Estimated by a model fitted to DFT

We ran ML-estimated DFT-HSE06 on Ru migration by the interstitial mechanism in HfO2 (P21/c) (monoclinic, charge +2) and found that its migration barrier is 3.88 eV.